# Properties predicted by machine learning for possibly hypothetical materials (not calculations)

At the ML-r²SCAN with HSE06's shift level, Si23.9B9.2Al2.1O64.8 glass (remark: a learned potential made the glass; this method failed a lab check) shows a predicted Tauc gap of 7.94 eV.

According to ML-r²SCAN with HSE06's shift, Si30.2K2.8Hf1.7O65.3 glass (remark: a learned potential made the glass; this method failed a lab check) has a predicted Tauc gap of 6.83 eV.

At the ML-r²SCAN with HSE06's shift level, GeSbSe glass (atomic ratio Ge:Sb:Se = 6:36:58) (remark: a learned potential made the glass; this method failed a lab check) shows a predicted Tauc gap of 1.33 eV.

According to ML-r²SCAN with HSE06's shift, GeAsSbTe glass (atomic ratio Ge:As:Sb:Te = 38:23:28:11) (remark: a learned potential made the glass; this method failed a lab check) has a predicted Tauc gap of 0.27 eV.